Machine-learning estimates, not calculations

polar orthorhombic HfO2, Nb on Hf's site next to Ta on Hf's site by estimated HSE06 (remark: shallow levels aren't counted) → -2/-3 level, VBM-referenced 5.39 eV